Learned estimates of DFT results for known or invented materials:

With ML-DFT (r2SCAN), we obtain for tetragonal SrCuO₂ [P4/mmm] a mean linear CTE at 300 K of 13.2 ×10⁻⁶ K⁻¹. Calculations on Fm-3m LaBi(100) on P3221 SiO2(10-11), fit 3 with ML-r²SCAN+rVV10 (remark: this method failed a lab check) yield a work of separation W_sep of 1.76 J/m2. With ML-r²SCAN+rVV10, we obtain for a Ho (0001) [P6₃/mmc]/TaN (101̄0) [P6̄2m] junction (remark: this method failed a lab check) a work of separation W_sep of 4.15 J/m2. Calculations on the (101̄2) surface of hexagonal ThFe₃Ta₂ [P6/mmm] with ML-DFT (r2SCAN) yield an electron work function of 3.63 eV. With ML-r²SCAN+U, we obtain for monoclinic Mg₃CdV₂F₁₂ [C2/c] a predicted energy band gap of 1.73 eV. With ML-DFT (r2SCAN), we obtain for hexagonal Zr₁₀Ti₅Al₉As₆ [P6/mmm] an E_f of -0.81 eV per atom. Calculations on the (100) surface of monoclinic DyTiO₃F [C2/m] with ML-DFT (r2SCAN) (remark: 4f levels left out) yield an ionisation energy of 7.55 eV. With ML-r²SCAN+rVV10 with HSE06 band edges, we obtain for InGaSb₂ (100) [P4̄m2] [zincblende (110)]/Y₂SiO₅ (101̄) [C2/c] a band offset VBM(InGaSb₂) − VBM(Y₂SiO₅) of 3.94 eV.